Estimates, from a fitted model

Columns: ML-estimated band-gap energy [eV]; ML-estimated melting point [K]; ML-estimated linear coefficient of thermal expansion [ppm/K]; ML-estimated Young's modulus [GPa]
Fe0.82Hg0.2Se, 0.75 1152 14.3 45.3
Li0.5Zn0.2Ge1.5Ga0.8N3, 3.43 1688 5.6 227
Cu2ZnSn0.78Ge0.22S4, 1.58 1273 9.5 81
Pt2Ho2O7, 2.08 2052 6.9 232
HfRb2Cl6, 5.25 1057 34.5 20.0
NaGdPdO3 (C2/m), 1.68 1695 12.4 128
PbTe0.55Se0.2975O0.0525S0.1, 0.38 1109 20.2 60
cubic Cs2SnBr2.64Cl3.36 (Fm-3m, #225), 3.70 778 40.1 13.9
Cd0.6Mg1.4Sn, 0.27 837 18.4 60
NdMgRbSe3, 2.77 1468 18.9 42.0
CsFeSe2O6, 2.68 946 18.6 45.2
Sb2PbS4, 1.54 870 17.8 37.9
PPbBrO2, 3.49 881 18.8 49.8
RbSbTe3, 0.80 731 27.2 21.8
CuSiS0.3Se1.7, 2.29 1051 9.8 73
In0.63Al0.37P3, 1.15 1081 8.4 86
rhombohedral Bi1.9Pr0.1Te3 (R-3m, #166), 0.21 907 15.2 48.2
Ba3CaTa2O2.25S6.75, 2.07 1602 13.1 85
IEuMo2O8, 2.47 1219 9.8 74
GdLa1.4Bi0.6ClO4, 3.27 1894 12.5 101
Ti3Dy2Na2O10, 3.40 1872 11.6 197
BaP, 1.06 1529 14.1 51
Cu4Fe3H2O8, 1.39 1198 10.0 108
PtRb2Br6, 1.81 797 42.4 17.8